Within ML-r2SCAN meta-GGA, BaReO3 (#62) is found to have a largest on-site spin moment (sphere-integrated) of 1.2 Bohr magnetons. Ru3CuAl4 (P4/mmm) was studied in ML-r2SCAN meta-GGA, where its plasma frequency along the direction where it is highest equals 5.5 eV. Within ML-r2SCAN meta-GGA, Hf2ZrRh (P4/mmm) is found to have a resistivity–mean free path product along the worst axis of 15 ×10⁻¹⁶ Ω m². AgGaTe2(110)/NiFe2O4(100) [spinel (110)] was studied in ML-r²SCAN+rVV10 with HSE06 band edges, where its electron barrier from the substrate into the film equals -0.2 eV. Within ML-r2SCAN meta-GGA, Fe4Hg7S2O19 (#2) (T/K = 300) is found to have a median mean free path (MFP) of heat-conducting phonons of 10 nm. Within ML-r2SCAN meta-GGA, CsThMo2O8Cl (#146) is found to have a volume magnetization μ_0M of 0.01 T. Within ML-r2SCAN meta-GGA, Au2ZnIr (#225) is found to have a bulk modulus (K) of 190 GPa. Within ML-r2SCAN meta-GGA, SrZn(CN2)2 (P-4m2) is found to have a strongest infrared line wavenumber of 2238 1/cm.